Surrogate-model predictions for known or invented materials (not calculations)

compound; symmetry; theory; remark; top optical phonon [cm-1]
hexagonal Sc₄Ba₃O₉; P6₃/m, #176; ML-r2SCAN+U+rVV10; without LO-TO splitting; 731
orthorhombic BiFeO₃; Pna2₁, #33; ML-r2SCAN+U; without LO-TO splitting; 664